Zn3Y4K [I4/mmm, #139], (103) facet | ML-DFT (r2SCAN) | surface formation energy: 0.84 J/m^2
GaYI4 [C2/m, #12] | ML-r²SCAN+rVV10 | effective hole mass: 0.54 m_0
a-In2O3-Ga2O3-SnO2 (29.1 mol% SnO2 and 17.1 mol% Ga2O3, balance In2O3) | ML-DFT (r2SCAN) (remark: a learned potential made the glass) | static dielectric constant: 15.2
AlB2-type YSi2 (10-10) deposited on cubic K2O (110) | ML-r²SCAN+rVV10 with HSE06 band edges (remark: this method failed a lab check) | n-type SBH: 0.81 eV
lanthanum yttriate [Ibca, #73] | ML-DFT (r2SCAN) | effective hole mass: 4.1 m_0
Hf8NiTe6 [Pmmn, #59], (103) facet | ML-RPBE | RPBE adsorption energy of H: -0.57 eV
Mn79Al21 amorphous alloy | ML-DFT (r2SCAN) (remark: a learned potential made the glass) | volumetric mass density: 5.32 g cm⁻³
NbSr2O4Cl [Pbcm, #57] | ML-r²SCAN+U | effective hole mass: 3.6 m_0
PtGe2 in contact with F-terminated diamond (111) | ML-r²SCAN with HSE06 band edges (remark: this method failed a lab check) | n-type SBH: 1.04 eV
Pd2BiTe3 [P-3m1, #164] | ML-r²SCAN+rVV10 | free-carrier plasma frequency: 4.39 eV
RuAl (110) on top of GaN (11−20) (wurtzite type) | ML-r²SCAN+rVV10 with HSE06 band edges | n-type SBH: 1.32 eV
In2TlF7 [C2/m, #12], (115) facet | ML-r²SCAN+rVV10 | ionization potential: 7.90 eV
VRhMnO6 [P42nm, #102] | ML-r²SCAN+U | incompressibility: 244 GPa
Ga2Te2Se [Cc, #9] | ML-r²SCAN+rVV10 | estimated E_g: 1.33 eV
In0.125Al0.875As/Cd0.8125Mg0.1875S0.5625Se0.4375 on InP(001) | ML-HSE06 + SOC (remark: this method failed a lab check) | conduction band offset E_c(Cd0.8125Mg0.1875S0.5625Se0.4375) − E_c(In0.125Al0.875As): -0.70 eV
Ba0.5Pb0.5Ti0.75Ge0.25O3/YGaO3 heterojunction, strained to KNbO3 (001) | an ML model of a dielectric-dependent hybrid + SOC (remark: this method failed a lab check) | conduction band offset E_c(YGaO3) − E_c(Ba0.5Pb0.5Ti0.75Ge0.25O3): 2.01 eV